| compound | symmetry | system | functional | remark | result |
|---|---|---|---|---|---|
| Nb$_{5}$VC$_{5}$ | C2/m | (20$\bar{1}$) facet | ML-r²SCAN | - | surface energy per unit area 1.82 J m-2 |
| BiLiSe$_{2}$ | P3m1 | - | ML-r2SCAN+rVV10 | - | m$_{h}$ 0.97 m0 |
| Ti$_{2}$HfCa$_{3}$N$_{6}$ | C2/m | N monovacancy, in the growth regime where the defect forms most readily | ML-r2SCAN with HSE06 band edges | further charges may be stable | ΔH$_{f}$ (E$_{F}$ = E$_{VBM}$ + E$_{g}$/2) -0.93 eV |
| two-layer Tl$_{2}$SeS | - | - | ML-r2SCAN+rVV10 | this method failed a lab check | separation energy per unit area 0.384 J m-2 |
| FeO$_{4}$As | Pna2$_{1}$ | (010) facet | ML-r2SCAN+U+rVV10 | - | surface energy per unit area 0.78 J m-2 |
| TaNH$_{2}$ | Fddd | - | ML-r²SCAN | without LO-TO splitting | highest phonon wavenumber at q = 0 (without LO–TO splitting) 2286 1/cm |
| magnesium selenide | Fm$\bar{3}$m | H interstitial | ML-HSE06 | further charges may be stable | (0/+) CTL above the VBM 1.90 eV |
| Co$_{2}$Hf$_{4}$Se$_{3}$S$_{3}$ | P$\bar{4}$m2 | (001) facet | ML-PBEsol | - | vacuum work function 4.49 eV |
| Gd$_{2}$SrO$_{4}$ | Cmcm | (130) facet | ML-RPBE | - | E$_{ad}$ of O using RPBE 1.92 eV |
| NaGeTaO$_{5}$ | C2/c | - | ML-r²SCAN | without LO-TO splitting | highest phonon wavenumber at q = 0 (without LO–TO splitting) 969 1/cm |
| Fm-3m Au(111) on Fm-3m TaC(100) | - | - | ML-r2SCAN+rVV10 | this method failed a lab check | work of separation per unit area 1.84 J m-2 |
| GdNi2Mo2P3 | Cmce | - | ML-r²SCAN | - | modulus of rigidity 92 GPa |
| Al3Sc(111) on SiO2(111) (α-cristobalite structure) | - | - | ML-r2SCAN+rVV10 | this method failed a lab check | interface separation energy 0.79 J m-2 |
| BaNiHf7O16 | P1 | - | ML-r²SCAN | - | modulus of rigidity 78 GPa |
| In(101)/single-layer MoSe$_{2}$ | - | - | ML-r2SCAN+rVV10 | - | unrelaxed work of adhesion 0.44 J m-2 |
| PbZr/amorphous Al$_{2}$O$_{3}$ interface | - | - | ML-r²SCAN | a learned potential made the glass; this method failed a lab check | effective gate work function φ$_{m}$,eff 4.05 eV |
| Pt$_{8}$PdFe$_{2}$ | C2/m | (110) facet | ML-r²SCAN | - | surface energy per unit area 2.02 J m-2 |
| AmYCaRbCl$_{11}$ | P1 | - | ML-r2SCAN+rVV10 | - | estimated band gap 0.69 eV |
| Ce3CuSnS7 | P63 | Ce on Sn's site, in the growth that favours it most | ML-r2SCAN with HSE06 band edges | further charges may be stable | ΔH$_{f}$ (E$_{F}$ = E$_{VBM}$ + E$_{g}$/2) 1.37 eV |
| Sn$_{2}$Mg$_{2}$AsP$_{3}$ | C2 | Sn-site In | an ML model of the study of a defect (r2SCAN+rVV10, against HSE06's band edges) | further charges may be stable | mid-gap defect formation energy in the most favourable chemical-potential limit 0.66 eV |
| ScGa3N4 | Pmn21 | S on N's site | ML-r2SCAN with HSE06 band edges | further charges may be stable | (0/+) CTL above the VBM 3.45 eV |
| Pt with Zr in solid solution (500 K) | - | - | ML-r²SCAN | - | ΔG$_{seg}$ (bulk → GB) -0.21 eV |
| Ga$_{3}$Ti$_{6}$N$_{2}$ | R$\bar{3}$ | (11$\bar{2}$6) facet | ML-r²SCAN | - | vacuum work function 3.85 eV |
| BaKBr$_{3}$ | Pnma | - | ML-HSE06 | - | estimated band gap 5.70 eV |
| Ga$_{7}$BN$_{8}$ | Cm | neutral N monovacancy, N-rich chemical potentials | ML-r²SCAN | - | formation energy E$_{f}$ 2.86 eV |
| Ga(010) on a delafossite-structured CuAlO$_{2}$(01$\bar{1}$2) substrate | - | - | ML-r2SCAN+rVV10 with HSE06 band edges | - | electron barrier height 1.73 eV |
| MoLiN$_{2}$ | R3m | N vacancy hopping, path: the easiest | ML-r2SCAN on a learned potential's paths | - | barrier height for migration 1.24 eV |
| β-AlGaO$_{3}$–β-In$_{0.5}$Ga$_{1.5}$O$_{3}$ heterointerface (substrate: β-Al$_{0.5}$In$_{0.5}$GaO$_{3}$(001)) | - | - | an ML model of a dielectric-dependent hybrid with spin–orbit coupling | this method failed a lab check | valence band offset E$_{v}$(β-AlGaO$_{3}$) − E$_{v}$(β-In$_{0.5}$Ga$_{1.5}$O$_{3}$) -0.12 eV |
| Cd(BF4)2 | C2/c | - | ML-DD-r2SCANH with spin-orbit coupling | - | estimated band gap 11.26 eV |
| Li4Ba3Mg2Sb2O4 | P-3m1 | neutral O vacancy, O-rich | ML-r2SCAN+rVV10 | - | formation energy E$_{f}$ 6.35 eV |
| Al$_{4}$C$_{2}$SeS | I$\bar{4}$ | Al-site Si, in the growth regime where the defect forms most readily | ML-r2SCAN with HSE06 band edges | further charges may be stable | ΔH$_{f}$ (E$_{F}$ = E$_{VBM}$ + E$_{g}$/2) 0.47 eV |
| ZnNi$_{9}$Si$_{2}$ | P4/mmm | - | ML-r²SCAN | - | unscreened plasma frequency 2.92 eV |